ML-r²SCAN+rVV10 gives Sc$_3$SnO (Cmcm, orthorhombic) an estimated bandgap energy of 0.00 eV.